| compound | space group | method | bulk over shear modulus |
|---|---|---|---|
| S2O2(CO3) | Cm | ML-r²SCAN+rVV10 | 1.96 |
| Cr3Ru4Sn | Pmmm | ML-r2SCAN | 1.94 |
| Hf2Mg2AlIn2Ga | P4/mmm | ML-r2SCAN | 1.51 |
| TeNiP | P63/mmc | ML-r2SCAN | 2.48 |
| La6PtAs2 | P-62m | ML-r2SCAN | 2.23 |
| Dy2Hf5Nb5Al3O30 | P212121 | ML-r2SCAN | 2.12 |
| NpPSe4 | P-1 | ML-r²SCAN+rVV10 | 1.78 |
| K2MnF4 | P21/c | ML-r2SCAN | 2.40 |
| LaPd2F11 | I4/mcm | ML-r2SCAN | 2.34 |
| Y3IrTe7 | P21/m | ML-r2SCAN | 1.92 |
| Pr2Co2GeSiC | P4/mmm | ML-r2SCAN | 1.67 |
| DyMg4Ti6Mn12Ge10 | Ibam | ML-r2SCAN | 1.35 |
| PtRu2 | Fd-3m | ML-r2SCAN | 1.94 |
| Li6BiSb2As | P21/c | ML-r²SCAN+rVV10 | 1.44 |
| BiCl2 | Pbca | ML-r2SCAN | 2.26 |
| YZrGa2 | P4/mmm | ML-r2SCAN | 2.65 |
| DyRhAl | Pnma | ML-r2SCAN | 3.10 |
| Mo9Pd3Pt2Rh4 | P4/mmm | ML-r2SCAN | 1.96 |
| AgHf2Se4 | Fd-3m | ML-r2SCAN | 4.41 |
| Mg3Pd2Zn4 | C2/m | ML-r2SCAN | 2.35 |
| KNaBeF4 | P21/c | ML-r2SCAN | 2.07 |
| BiTa2S4 | R32 | ML-r²SCAN+rVV10 | 2.08 |
| Cs2GeSe2S | Cmc21 | ML-r²SCAN+rVV10 | 2.36 |
| Fe2Si2AgIr4Os3 | P-3m1 | ML-r2SCAN | 2.25 |